Surrogate-model predictions

With ML-estimated DFT-HSE06, we obtain for a nearest-neighbor Al_{Ga}–C_{i} pair in GaP a pairing energy for Al_{Ga}^{0} + C_{i}^{2+} ⇌ (Al_{Ga}–C_{i})^{2+} (isolated defects minus complex) of 0.3 eV.
With surrogate DFT-HSE06, we obtain for a nearest-neighbor B_{Hf}–Ga_{Hf} pair in HfO4Si (I41/amd, no. 141) a pairing energy for EF = Ev + Eg/2 (isolated defects minus complex) of 0.02 eV.
Calculations on a nearest-neighbor F_{O}–Na_{Ga} pair in beta-Ga2O3 with estimated DFT-HSE06 yield a pairing energy for n-type limit, EF = Ec (isolated defects minus complex) of 1.59 eV.
Calculations on a nearest-neighbor C_{O}–Co_{i} pair in cubic O3Y2 (Ia-3, no. 206) with ML-DFT-HSE06 yield a pairing energy for C_{O}^{6+} + Co_{i}^{+} ⇌ (C_{O}–Co_{i})^{7+} (isolated defects minus complex) of -1.27 eV.
Calculations on a nearest-neighbor In_{Zn}–P_{Zn} pair in OZn with surrogate DFT-HSE06 yield a pairing energy for In_{Zn}^{+} + P_{Zn}^{+} ⇌ (In_{Zn}–P_{Zn})^{2+} (isolated defects minus complex) of -0.25 eV.
With ML-estimated DFT-HSE06, we obtain for interstitial Cr next to interstitial Ni in bixbyite In2O3 (Ia-3) a pairing energy for Cr_{i}^{2+} + Ni_{i}^{+} ⇌ (Cr_{i}–Ni_{i})^{3+} (isolated defects minus complex) of -0.53 eV.
Calculations on a nearest-neighbor Be_{Si}–Na_{Si} pair in 4H-CSi with ML-predicted DFT-HSE06 yield a pairing energy for Be_{Si}^{0} + Na_{Si}^{0} ⇌ (Be_{Si}–Na_{Si})^{0} (isolated defects minus complex) of 1.48 eV.
With ML-estimated DFT-HSE06, we obtain for a nearest-neighbor P_{B}–N_{i} pair in h-BN (P63/mmc, no. 194) a pairing energy for p-type limit, EF = Ev (isolated defects minus complex) of 0.24 eV.
With surrogate DFT-HSE06, we obtain for a nearest-neighbor Br_{N}–S_{N} pair in GaN a pairing energy for neutral defects (isolated defects minus complex) of -0.01 eV.
Calculations on a nearest-neighbor Mg_{Ti}–Sc_{Ti} pair in rutile (O2Ti) with surrogate DFT-HSE06 yield a pairing energy for neutral defects (isolated defects minus complex) of 0.43 eV.
Calculations on a nearest-neighbor V_{O}–C_{i} pair in wurtzite BeO (P63mc, no. 186) with estimated DFT-HSE06 yield a pairing energy for V_{O}^{0} + C_{i}^{0} ⇌ (V_{O}–C_{i})^{0} (isolated defects minus complex) of 3.1 eV.
With ML-predicted DFT-HSE06, we obtain for P on Ge's site next to interstitial Cr in zinc-blende SiGe (F-43m) (an ordered alloy) a pairing energy for P_{Ge}^{+} + Cr_{i}^{+} ⇌ (P_{Ge}–Cr_{i})^{2+} (isolated defects minus complex) of -0.24 eV.
Calculations on Re on Ga's site next to S on Sb's site in zinc-blende GaSb (F-43m) with surrogate DFT-HSE06 yield a pairing energy for neutral defects (isolated defects minus complex) of 0.79 eV.
With ML-DFT-HSE06, we obtain for a nearest-neighbor Al_{Mo}–V_{S} pair in 2H-MoS2 a pairing energy for neutral defects (isolated defects minus complex) of 0.59 eV.
With surrogate DFT-HSE06, we obtain for a nearest-neighbor P_{Si}–H_{i} pair in α-quartz O2Si a pairing energy for P_{Si}^{-} + H_{i}^{-} ⇌ (P_{Si}–H_{i})^{2-} (isolated defects minus complex) of 0.09 eV.
With ML-DFT-HSE06, we obtain for a nearest-neighbor Fe_{Ti}–Hf_{Ti} pair in tetragonal O3SrTi a pairing energy for Fe_{Ti}^{-} + Hf_{Ti}^{0} ⇌ (Fe_{Ti}–Hf_{Ti})^{-} (isolated defects minus complex) of -0.08 eV.
With ML-DFT-HSE06, we obtain for a nearest-neighbor K_{Hf}–Fe_{i} pair in m-HfO2 a pairing energy for neutral defects (isolated defects minus complex) of 6.08 eV.
Calculations on a nearest-neighbor Pd_{Si}–N_{i} pair in Si with estimated DFT-HSE06 yield a pairing energy for Pd_{Si}^{0} + N_{i}^{+} ⇌ (Pd_{Si}–N_{i})^{+} (isolated defects minus complex) of 1.28 eV.
With ML-predicted DFT-HSE06, we obtain for a nearest-neighbor Bi_{Ge}–Zn_{Ge} pair in Ge a pairing energy for neutral defects (isolated defects minus complex) of 1.55 eV.
Calculations on As on O's site next to P on Zn's site in InGaZnO4 (P2/m) (an ordered alloy) with ML-predicted DFT-HSE06 yield a pairing energy for n-type limit, EF = Ec (isolated defects minus complex) of 1.26 eV.
With surrogate DFT-HSE06, we obtain for a nearest-neighbor In_{Hf}–Te_{O} pair in HfO4Zr (Pc, no. 7) (ordered alloy structure) a pairing energy for In_{Hf}^{-} + Te_{O}^{-} ⇌ (In_{Hf}–Te_{O})^{2-} (isolated defects minus complex) of 0.45 eV.
With ML-DFT-HSE06, we obtain for a nearest-neighbor Si_{Al}–Be_{i} pair in AlN a pairing energy for Si_{Al}^{+} + Be_{i}^{0} ⇌ (Si_{Al}–Be_{i})^{+} (isolated defects minus complex) of 0.31 eV.
Calculations on a nearest-neighbor Na_{i}–O_{i} pair in monoclinic O2Zr with ML-estimated DFT-HSE06 yield a pairing energy for Na_{i}^{+} + O_{i}^{2-} ⇌ (Na_{i}–O_{i})^{-} (isolated defects minus complex) of 0.83 eV.
Calculations on a nearest-neighbor N_{C}–Sb_{C} pair in cubic diamond (C) with ML-estimated DFT-HSE06 yield a pairing energy for neutral defects (isolated defects minus complex) of 3.53 eV.
With ML-DFT-HSE06, we obtain for a nearest-neighbor P_{Te}–Na_{i} pair in TeZn a pairing energy for n-type limit, EF = Ec (isolated defects minus complex) of 0.49 eV.
Calculations on a nearest-neighbor Mg_{W}–P_{W} pair in tungstenite (S2W) (P63/mmc, no. 194) with ML-estimated DFT-HSE06 yield a pairing energy for Mg_{W}^{-} + P_{W}^{-} ⇌ (Mg_{W}–P_{W})^{2-} (isolated defects minus complex) of 0.19 eV.
With ML-DFT-HSE06, we obtain for S on O's site next to S on O's site in alpha-quartz GeO2 (P3121) a pairing energy for neutral defects (isolated defects minus complex) of 0.17 eV.
With ML-predicted DFT-HSE06, we obtain for a nearest-neighbor Mg_{Al}–Si_{O} pair in theta-Al2O3 a pairing energy for Mg_{Al}^{-} + Si_{O}^{-} ⇌ (Mg_{Al}–Si_{O})^{2-} (isolated defects minus complex) of -0.65 eV.
With ML-predicted DFT-HSE06, we obtain for Mn on Si's site next to interstitial O in beta-Si3N4 (P63/m) a pairing energy for Mn_{Si}^{+} + O_{i}^{0} ⇌ (Mn_{Si}–O_{i})^{+} (isolated defects minus complex) of 0.77 eV.